Estimates, from a fitted model

Columns: ML-estimated a-axis length [Å]; ML-estimated room-temperature thermal conductivity [W/(cm K)]; ML-estimated modulus of compression [GPa]; ML-estimated shear modulus [GPa]
rhombohedral RbZnB<sub>3</sub>H<sub>12</sub> [#146] is 8.87 0.0192 11.2 6.1
rhombohedral Rb<sub>2</sub>Nb<sub>6</sub>MgCl<sub>18</sub> [#148] is 9.07 0.0137 26.2 14
tetragonal Fe<sub>0.65</sub>Al<sub>0.35</sub>Pt [#123] is 3.439 0.190 209 80
tetragonal CuGaSeS<sub>0.3</sub>Te<sub>0.7</sub> [#122] is 5.715 0.0250 64 29
K3AsS3 [P213] is 9.85 0.0111 17.8 9
rhombohedral ZrNF [#166] is 3.822 0.068 157 80
AgGa0.8Hg0.2Se2 [I-42d] is 6.32 0.0056 51 17
BaOs4As12 [Im-3] is 8.56 0.0393 142 78
tetragonal CuGaSi [#129] is 3.962 0.405 100 46
cubic Li<sub>2</sub>PPd<sub>3</sub> [#212] is 7.11 0.204 114 33
hexagonal Fe<sub>5</sub>Li [#191] is 4.831 0.361 120 61
Na6Be4C6O19 [R-3] is 7.08 0.0221 42.9 25
YFe1.3Ni0.7Si2 [I4/mmm] is 3.927 0.165 129 79
tetragonal Ca<sub>2</sub>CoO<sub>3</sub>F [#139] is 3.745 0.0322 114 53
La26In9Ru8 [P4/mbm] is 12.63 0.0081 48.9 21
DySi₂Pd₄ [P4₂/mnm, No. 136] is 8.36 0.121 153 55
tetragonal PrP<sub>2</sub>Ru<sub>2</sub> [#139] is 3.993 0.119 103 77
Re0.3Os0.7 [P63/mmc] is 2.869 0.64 396 240
hexagonal PrAgSn [#186] is 4.731 0.0206 66 38
tetragonal Nb<sub>8</sub>Au [#139] is 8.56 0.230 188 56
cubic YSi<sub>3</sub> [#221] is 4.509 0.255 87 41
hexagonal Pr<sub>2</sub>Dy<sub>6</sub>Ge<sub>3</sub> [#189] is 7.10 0.0184 58 32
cubic P<sub>0.02</sub>Al<sub>0.98</sub> [#225] is 6.47 1.31 78 30
cubic CaIn<sub>13</sub> [#226] is 10.17 0.231 41.8 13
rhombohedral Pt<sub>1.3</sub>Zn<sub>0.7</sub>ScSbO<sub>6</sub> [#146] is 5.934 0.0341 190 72
Ca0.032AlV0.4Ti0.768Nb0.8C [P63/mmc] is 3.137 0.239 163 110
Sr2Ru17 [R-3m] is 7.59 0.229 212 100
tetragonal Ba<sub>0.9</sub>PrScZn<sub>0.1</sub>FeO<sub>5.15</sub> [#123] is 4.198 0.0233 129 66
C8CsO8Y [P4/mcc] is 9.26 0.0301 39.7 18
trigonal Pb<sub>4</sub>Nb<sub>2</sub>O<sub>9</sub> [#165] is 6.92 0.0126 49.2 24
tetragonal Er<sub>2</sub>Si<sub>2</sub>In [#127] is 7.14 0.153 84 45
Ge1.59Bi1.746Sb0.194Te5 [P-3m1] is 4.776 0.0058 37.0 18